{"formula": "monoclinic Ag1 Al4 Bi1", "sg": "C2/m, monoclinic", "xc": "ML-DFT-r2SCAN", "lowest plasmon energy ħω_pl [eV]": 14.1}
{"formula": "HfMnNi4", "sg": "F-43m", "xc": "ML-DFT-r2SCAN", "lowest plasmon energy ħω_pl [eV]": 10.7}
{"formula": "tetragonal Ba1 Mg1 Pd1 Tb2", "sg": "P4/mmm, tetragonal", "xc": "ML-DFT-r2SCAN", "lowest plasmon energy ħω_pl [eV]": 9.7}
{"formula": "monoclinic Cr1 Si4 V1", "sg": "C2/m, monoclinic", "xc": "ML-DFT-r2SCAN", "lowest plasmon energy ħω_pl [eV]": 21.3}
{"formula": "Zr2Sc2In2Co3Ni3Ag2", "sg": "R-3m", "xc": "ML-DFT-r2SCAN", "lowest plasmon energy ħω_pl [eV]": 13.2}
{"formula": "triclinic Ge1 Mn6 Rh1 Ru1 Si1", "sg": "P1, triclinic", "xc": "ML-DFT-r2SCAN", "lowest plasmon energy ħω_pl [eV]": 17.9}
{"formula": "ZrPd2In2", "sg": "Pmmn", "xc": "ML-DFT-r2SCAN", "lowest plasmon energy ħω_pl [eV]": 12.2}
{"formula": "tetragonal La1 Pd4 Sn6", "sg": "I-42m, tetragonal", "xc": "ML-DFT-r2SCAN", "lowest plasmon energy ħω_pl [eV]": 13.0}
{"formula": "tetragonal Ag1 Pd6 Zn1", "sg": "P4/mmm, tetragonal", "xc": "ML-DFT-r2SCAN", "lowest plasmon energy ħω_pl [eV]": 10.8}
{"formula": "monoclinic La6 P1 S2 Se3", "sg": "C2/m, monoclinic", "xc": "ML-r2SCAN+rVV10", "lowest plasmon energy ħω_pl [eV]": 2.9}
{"formula": "orthorhombic Ag3 Ni3 Pt4", "sg": "Immm, orthorhombic", "xc": "ML-DFT-r2SCAN", "lowest plasmon energy ħω_pl [eV]": 20.1}
{"formula": "rhombohedral As3 Ge1 In8 Sr4", "sg": "R-3m, rhombohedral", "xc": "ML-DFT-r2SCAN", "lowest plasmon energy ħω_pl [eV]": 11.7}